## Y6BiP2S3 in C2/m
ML-r²SCAN+rVV10 results
cohesive energy per atom with spin-orbit coupling (SOC): 5.62 eV atom⁻¹